Machine-learning estimates, not calculations

Within ML-r²SCAN+rVV10, cubic Fe(111) on an orthorhombic CrB(010) substrate is found to have a work of separation per unit area of 4.52 J m⁻².
Within ML-r²SCAN+rVV10, I4mm Pb2ZrTiO6(100) [perovskite (110)] on Fm-3m NaBr(110) is found to have a work of separation per unit area of 0.8 J m⁻².
Fm-3m Ca(110) on Pnma SrNbO3(010) was studied in ML-r²SCAN+rVV10, where its work of separation per unit area equals 1.8 J m⁻².
P63/mcm Ti5Si3(0001) on Fd-3m HfMo2(100) was studied in ML-r²SCAN+rVV10, where its work of separation per unit area equals 4.3 J m⁻².
hexagonal BaAg5(0001) on a tetragonal MgGeP2(100) substrate was studied in ML-r²SCAN+rVV10 (remark: this method failed a lab check: work of separation), where its work of separation per unit area equals 1.62 J m⁻².
cubic Ir3Ge7(110) on a rhombohedral KTbS2(10-14) substrate was studied in ML-r²SCAN+rVV10 (remark: this method failed a lab check: work of separation), where its work of separation per unit area equals 0.89 J m⁻².
cubic MgCu2(100) on a cubic Cs2SnCl6(110) substrate was studied in ML-r²SCAN+rVV10 (remark: this method failed a lab check: work of separation), where its work of separation per unit area equals 0.91 J m⁻².
Fd-3m LuIr2(110) on Im-3m V(100) was studied in ML-r²SCAN+rVV10, where its work of separation per unit area equals 5.4 J m⁻².
orthorhombic TiB(101) on a cubic ScSe(100) substrate was studied in ML-r²SCAN+rVV10, where its work of separation per unit area equals 2.39 J m⁻².
P63/mmc MoSe2(0001) on Cmcm BaPdS2(010) was studied in ML-r²SCAN+rVV10, where its work of separation per unit area equals 0.43 J m⁻².
Within ML-r²SCAN+rVV10, tetragonal SrMoO4(001) on a cubic Cs2TeBr6(100) substrate is found to have a work of separation per unit area of 0.23 J m⁻².
orthorhombic RuB2(001) on an orthorhombic BeAl2O4(100) substrate was studied in ML-r²SCAN+rVV10 (remark: this method failed a lab check: work of separation), where its work of separation per unit area equals 3.11 J m⁻².
hexagonal BN(0001) on a trigonal MgAl2C2(0001) substrate was studied in ML-r²SCAN+rVV10, where its work of separation per unit area equals 0.32 J m⁻².
tetragonal MoSi2(101) on an orthorhombic HfSi2(010) substrate was studied in ML-r²SCAN+rVV10, where its work of separation per unit area equals 3.22 J m⁻².
Within ML-r²SCAN+rVV10, orthorhombic Cr3C2(001) on a hexagonal CuScO2(11-20) substrate (remark: this method failed a lab check: work of separation) is found to have a work of separation per unit area of 1.96 J m⁻².
Within ML-r²SCAN+rVV10, hexagonal SrAg5(10-10) on a hexagonal La10Si8O3(10-10) substrate is found to have a work of separation per unit area of 1.8 J m⁻².
Within ML-r²SCAN+rVV10, monoclinic CuAl(11-2) on a cubic ScNi2(111) substrate is found to have a work of separation per unit area of 3.65 J m⁻².
hexagonal HfB2(0001) on a cubic Ge(100) substrate was studied in ML-r²SCAN+rVV10 (remark: this method failed a lab check: work of separation), where its work of separation per unit area equals 3.27 J m⁻².
Within ML-r²SCAN+rVV10, P6/mmm La10Si8O3(10-10) on Pnma LaRhO3(110) (remark: this method failed a lab check: work of separation) is found to have a work of separation per unit area of 3.34 J m⁻².
Within ML-r²SCAN+rVV10, cubic Au(100) on a cubic Cu3Au(110) substrate is found to have a work of separation per unit area of 2.98 J m⁻².
Within ML-r²SCAN+rVV10, cubic LaB6(111) on an orthorhombic CaTi2O4(010) substrate is found to have a work of separation per unit area of 1.67 J m⁻².
cubic MgPd(110) on a hexagonal NiSb(10-10) substrate was studied in ML-r²SCAN+rVV10, where its work of separation per unit area equals 1.57 J m⁻².
Within ML-r²SCAN+rVV10, a film of Zr(0001) on 4H-structured SiC(11−20) (remark: this method failed its lab check) is found to have an interface separation energy of 4.15 J m⁻².
cubic YSe(100) on a trigonal Ti2O(01-11) substrate was studied in ML-r²SCAN+rVV10, where its work of separation per unit area equals 1.36 J m⁻².